Calculated results with some random noise added

monoclinic HfO2 [P21/c], interstitial Cu and Si substituting for Hf on neighbouring sites
functional: approximate HSE06
energy lowering upon pairing, Si_Hf(-1) + Cu_i(+1) → Si_Hf–Cu_i(0): 1.43 eV

4H-SiC [P63mc], nearest-neighbour pair of one N atom in place of a host C atom and one B atom in place of a host Si atom
functional: approximate HSE06
binding energy (Fermi level at the valence band's top): 0.29 eV